orthorhombic Cu₂₄Ga₂₄ThHf₃ (Immm, no. 71) by ML-r²SCAN → intraband plasma frequency 3.93 eV
cubic Cr₂CoTe₄ (Fd3̄m, no. 227) by ML-PBEsol → bulk resistivity at room temperature 64 μΩ-cm
rhombohedral Ir₆In₄Tl₂SeS₄ (R3̄m, no. 166) by ML-r²SCAN → bulk modulus K 93 GPa
Al(001) on SnO2(110) (rutile structure) by ML-r2SCAN+rVV10 (remark: this method failed a lab check) → work of separation (WoS) 1.99 J/m2
triclinic AgV₂LiP₂O₁₁ (P1̄, no. 2), (110) slab by ML-r²SCAN → IP 7.19 eV
amorphous Al₂O₃-SiO₂-Ta₂O₅-Sc₂O₃ (32.8 mol% Al₂O₃, 14.5 mol% Ta₂O₅ and 5.3 mol% Sc₂O₃, balance SiO₂) by ML-r²SCAN (remark: a learned potential made the glass) → form. energy -3.05 eV atom⁻¹
HfNb in contact with amorphous alumina by ML-r²SCAN (remark: a learned potential made the glass) → work of separation with slabs frozen at the interface geometry 3.61 J/m2
PbInTe2 (R-3m), (10-14) surface by ML-r²SCAN → E_surf 0.23 J/m2
film of rhombohedral bismuth(011̄2) on monoclinic gallium telluride (201̄) by ML-r2SCAN+rVV10 with HSE06 band edges (remark: this method failed a lab check) → n-type Schottky barrier height 0.65 eV
rhombohedral PdNa₆I₄ (R3̄c, no. 167), (112̄0) slab by ML-r2SCAN+rVV10 → IP 3.54 eV
orthorhombic BeMn₄KAs₄ (Immm, no. 71), K_{Be} defect by ML-HSE06 (remark: further charges may be stable) → (0/1-) CTL above the VBM 0.26 eV
monoclinic Pu₃Rb₂S₆ (C2/m, no. 12) by ML-r2SCAN+rVV10 → shear modulus μ 18.7 GPa
monoclinic Ti₂Y₃GdO₁₀ (C2, no. 5), (110) slab, from the bulk band edges by ML-HSE06 → IP 6.57 eV
orthorhombic Ru₂ZrY₂ (Immm, no. 71) by ML-r²SCAN → enthalpy of formation -0.39 eV atom⁻¹
gallium antimonide (001) contacted by C₄₉-TiSi₂ by ML-r²SCAN → energy per unit interface area 1.06 J/m2
trigonal Ti₂Ba₄N (P3̄m1, no. 164), (011̄3) slab by ML-r²SCAN → electron work function 2.46 eV
monoclinic Pd₅Ni₂Te (C2/m, no. 12) by ML-r²SCAN → shear modulus μ 39.8 GPa
silicon(001) contacted by AuCu₃ by ML-r2SCAN with HSE06 band edges (remark: this method failed a lab check) → n-type Schottky barrier height 0.56 eV
rhombohedral ZrCrSbO₆ (R3̄m, no. 166) by ML-r2SCAN+U (remark: without LO-TO splitting) → highest optical phonon frequency at Γ 770 cm-1
rhombohedral Dy₂Mg₃Se₆ (R3, no. 146), neutral V_{Se} defect, Se-rich by ML-r2SCAN+rVV10 → defect formation energy 4.50 eV
Ba11Sc3 (Immm) by ML-r²SCAN → intraband plasma frequency 1.15 eV
orthorhombic AuPd₂Cu₂Mg (Cmmm, no. 65) by ML-r²SCAN → intraband plasma frequency 5.94 eV
VB on AlP(001) by ML-r²SCAN → energy per unit interface area 2.19 J/m2
KB4O6 (P-3), (0001) surface, from the bulk band edges by ML-HSE06 → IP 4.96 eV
tetragonal titanium hydride (112)/hexagonal zinc sulfide (0001)A junction by ML-r2SCAN+rVV10 (remark: this method failed a lab check) → work of interfacial separation 1.48 J/m2
monoclinic InCsSb₂As₂ (C2, no. 5), neutral V_{As} defect, As-rich by ML-r²SCAN → defect formation energy 1.71 eV
trigonal hafnium diselenide (0001)/tetragonal copper aluminum disulfide (110) junction by ML-r2SCAN+rVV10 (remark: this method failed a lab check) → work of interfacial separation 0.23 J/m2
K3Cd2SbO6 (Fddd) by ML-r²SCAN → enthalpy of formation -1.59 eV atom⁻¹
monoclinic sodium hafnate (C2/c, no. 15) by ML-r²SCAN → shear modulus μ 60 GPa
amorphous Sb₃₇Se₅₄Si₉ by an ML model of a learned potential → density (d) 4.76 g/cm^3
monoclinic Cu₁₀Fe₉ZnTa₆Si₉ (C2/c, no. 15), (111̄) slab by ML-r²SCAN → electron work function 4.48 eV
monoclinic AlSrSiO₄F (C2/c, no. 15) by ML-r²SCAN → static dielectric constant 9.5